Surrogate-model predictions

A substitutional phosphorus impurity at the oxygen site adjacent to vanadium in an interstitial position in alpha-quartz silicon dioxide was studied in ML-predicted HSE06 hybrid DFT, where its binding energy (positive if they attract) (between neutral defects) equals 3.63 eV.